ML estimates for materials that may not exist.

ML-r²SCAN run on AsAuNi (space group F-43m) finished: B0 = 132 GPa
ML-r2SCAN+rVV10 run on OsInAsSi (space group Pmn21) finished: B0 = 138 GPa
ML-r²SCAN run on La2MgPd2 (space group P4/mbm) finished: B0 = 65 GPa
ML-r2SCAN+rVV10 run on C10H8ClVN3O2 (space group P-1) finished: B0 = 16.0 GPa
ML-PBEsol run on CaCu8Sc3 (space group P3m1) finished: B0 = 107 GPa
ML-r2SCAN+rVV10 run on Ba8O3Sb6Sr4 (space group I4/mmm) finished: B0 = 40.1 GPa
ML-r²SCAN run on GaSn3V20 (space group P-62m) finished: B0 = 142 GPa
ML-r²SCAN run on Ca3(AlO3)2 (space group Pnnm) finished: B0 = 117 GPa